# A fitted model's guesses for real and hypothetical materials

ML-r2SCAN run on CaLaMnAl4Ni (space group Pmm2) finished: Drude plasma frequency calculated with r2SCAN = 2.64 eV
ML-HSE06 run on CuSr2O2Br (space group R-3m, no. 166), platinum dopant on a strontium site (Pt_Sr) (remark: further charges may be stable) finished: (+1/0) level relative to the valence band maximum = 0.92 eV